Estimates, from a fitted model

For each compound: ML-estimated hardness [HV]; ML-estimated thermal conductivity [W/m·K]; ML-estimated formation enthalpy [eV/atom]; ML-estimated volume per atom [Å³]; ML-estimated shear modulus [GPa]
Fm-3m GaCl is 43.4, 1.14, -0.9, 26, 9.6
Fd-3m Ni6W6N is 1362, 9.8, -0.11, 12.3, 142
V3Mo is 397, 39.1, -0.08, 14.1, 44.8
P2_1/c DyAgS2 is 157, 0.98, -1.5, 22, 27.2
Mn4Fe4Si7 is 1119, 5.9, -0.36, 11.7, 111
V5Sn3 is 456, 5.7, -0.18, 16.7, 61
KAgZrS3 is 171, 0.90, -1.4, 23, 21.1
Fm-3m HfTiWC3 is 2833, 16.9, -0.76, 11.0, 205
Ti3Se7 is 138, 2.83, -1.2, 22, 22.4
GeRhSe is 742, 8.8, -0.55, 17.5, 77
Fm-3m LaLi3 is 57, 17.8, 0.01, 26, 7.9
NdPSe4 is 199, 1.30, -1.0, 27, 16.5
Gd2CdO4 is 597, 3.05, -3.1, 15.3, 47.2
Yb3AlFe3P9Pt21 is 544, 3.38, -0.71, 15.4, 50.1
Pt0.53Au0.47 is 127, 102, 0.04, 15.8, 50.0
Zr15Pd17 is 448, 11.4, -0.68, 18.4, 34.1
Mn2S is 451, 3.54, -0.52, 13.9, 55
Mn2.107B2Co0.043Ir5 is 692, 10.4, -0.34, 12.3, 108
EuLaTlSe3 is 147, 0.95, -1.8, 31, 20.8
Fm-3m HfNbTaVZrC5 is 2959, 13.7, -0.8, 11.5, 189
Co2C2Ho is 919, 26.1, -0.38, 11.4, 101
Mn6P is 727, 6.4, -0.26, 12.3, 75
BiIn2LaSe6 is 158, 0.477, -0.9, 27, 20.9
SrAlCuS3 is 312, 1.15, -1.5, 21, 31.3
sodium digermanate (Ccc2) is 416, 3.82, -2.1, 13.9, 30.0
Nd2.69Ho0.31NbO7 is 756, 0.91, -3.6, 14.1, 71
P-3m1 LaZn2Sb2 is 259, 6.4, -0.63, 26, 26.7
TaF0.3Al2.7 is 601, 13.7, -0.48, 15.9, 78